Estimates, from a fitted model

Columns: ML-estimated refraction index; ML-estimated thermal conductivity k [W/(m K)]; ML-estimated band gap [electron volts]; ML-estimated enthalpy of formation [eV/atom]
Sb0.86Bi0.14SI: 3.34 0.73 1.8 -0.33
K₂Co₂S₃O₁₂: 1.59 2.49 4.0 -1.76
FeH₂S₀.₇₅Te₀.₂₅O₅: 1.78 2.16 2.9 -1.39
RbAlH₂CO₅: 1.55 1.54 6.7 -2.05
scandium bromide (ScBr₃): 1.98 1.70 4.0 -1.99
Cs₀.₂Rb₀.₈BeAsO₄: 1.61 2.84 5.6 -2.23
lithium titanium gallium oxide (LiTiGaO₄): 2.05 3.00 3.8 -2.76
rubidium zinc bromide (Rb₃ZnBr₅): 1.64 0.65 5.4 -1.81
ytterbium gallium oxide (YbGaO₃): 2.00 6.0 3.9 -3.05
Rb₆Mg₂C₄MoS₁₆: 2.00 0.88 2.4 -0.85
F₂: 1.41 2.33 6.1 -0.22
potassium cobalt oxide (K₂Co₃O₄): 1.94 3.40 1.9 -1.44
Cu₃(GdO₃)₂: 2.44 3.90 1.6 -2.21
monoclinic neodymium magnesium ruthenium oxide (Nd₂MgRuO₆) (space group P2₁/c, monoclinic): 2.13 3.03 0.75 -2.88
Ba₃NaNb₆NO₂₁: 2.13 1.23 3.2 -2.80
Ti₃Hg₃TeO₁₂: 2.33 1.32 3.0 -1.94
CuP₂O₄: 1.69 3.04 2.9 -1.84
K₀.₉Li₀.₁AlSiO₄: 1.53 2.59 7.3 -3.15
Cs₂Mg₂(SeO₄)₃: 1.61 1.58 5.1 -1.66
Ag2SeS3: 2.70 0.51 1.8 -0.10
NaH₆ClO₇: 1.44 1.17 7.6 -0.84